Surrogate-model predictions

According to ML-estimated r2SCAN+rVV10, P63/mcm Zr5Ge3(10-10) on Fm-3m NbC(100) has an interfacial work of separation of 3.3 J/m². At the ML-estimated r2SCAN+rVV10 level, CoAl(110) on Ti-ended Ti5Si3(10−11) (Mn5Si3 structure) (remark: this method has passed no lab check, and failed one on pairs that react) shows an interfacial work of separation of 3.5 J/m². At the ML-estimated r2SCAN+rVV10 level, Pt₂Si(112) on Ta(110) shows an interfacial work of separation of 4.5 J/m². At the ML-estimated r2SCAN+rVV10 level, HfSi₂(010) on cubic C(110) (remark: this method failed a lab check: work of separation) shows an interfacial work of separation of 4.5 J/m². At the ML-estimated r2SCAN+rVV10 level, Ca(111) on Ta₃B₂(110) shows an interfacial work of separation of 2.7 J/m². According to ML-estimated r2SCAN+rVV10, PmPo(100) on MnS(100) (remark: this method failed a lab check: work of separation) has an interfacial work of separation of 0.9 J/m². At the ML-estimated r2SCAN+rVV10 level, Pnnm PtGe2(101) on I-4 Ni3P(110) shows an interfacial work of separation of 2.3 J/m². At the ML-estimated r2SCAN+rVV10 level, PbS(100) on PtS₂(0001) shows an interfacial work of separation of 0.4 J/m². At the ML-estimated r2SCAN+rVV10 level, I-42d CdGeAs2(110) on I-42d CdSnP2(110) shows an interfacial work of separation of 1.5 J/m². At the ML-estimated r2SCAN+rVV10 level, BaZrO₃(100) on KZnF₃(100) shows an interfacial work of separation of 2.1 J/m². At the ML-estimated r2SCAN+rVV10 level, IrSi(011) on LiF(100) (remark: this method failed a lab check: work of separation) shows an interfacial work of separation of 0.6 J/m². According to ML-estimated r2SCAN+rVV10, Al(100) on CoGa₃(100) has an interfacial work of separation of 2.5 J/m². At the ML-estimated r2SCAN+rVV10 level, Pnma BaCO3(001) on R-3 CaSnO3(01-12) shows an interfacial work of separation of 1 J/m². At the ML-estimated r2SCAN+rVV10 level, TlInS₂(0001) on CdTe(110) shows an interfacial work of separation of 0.3 J/m². At the ML-estimated r2SCAN+rVV10 level, Cu(100) on BaI₂(001) (remark: this method failed a lab check: work of separation) shows an interfacial work of separation of 0.6 J/m². At the ML-estimated r2SCAN+rVV10 level, Nd(0001) on PdGa(100) shows an interfacial work of separation of 2.7 J/m². According to ML-estimated r2SCAN+rVV10, CaO₂(001) on Cs₂P₃(001) has an interfacial work of separation of 0.3 J/m². According to ML-estimated r2SCAN+rVV10, Bi₂SiO₅(110) on ilmenite-type CaSnO₃(101̄4) has an interfacial work of separation of 1.1 J/m². At the ML-estimated r2SCAN+rVV10 level, Ni₂B(101) on Ti(0001) shows an interfacial work of separation of 5.3 J/m². At the ML-estimated r2SCAN+rVV10 level, LaRh(010) on Nb(111) shows an interfacial work of separation of 2.4 J/m². According to ML-estimated r2SCAN+rVV10, the Ce(111)/Mg-ended MgB₂(0001) interface (remark: this method has passed no lab check, and failed one on pairs that react) has an interfacial work of separation of 2 J/m². According to ML-estimated r2SCAN+rVV10, Cmcm BaPd(010) on Fd-3m LiGa(111) has an interfacial work of separation of 0.9 J/m². According to ML-estimated r2SCAN+rVV10, LuN(100) on Bi₂MgO₆(100) has an interfacial work of separation of 2.2 J/m². At the ML-estimated r2SCAN+rVV10 level, CoPt(101) on ZrTe₂(0001) shows an interfacial work of separation of 1 J/m².